## PdTi2O5 in Cmcm
ML-r2SCAN+U results
effective mass of electrons: 1.82 mₑ

## Nd3NS3 in Pnma, (100) surface
ML-r2SCAN+D4 results
remark: 4f levels left out
ionisation energy: 5.08 eV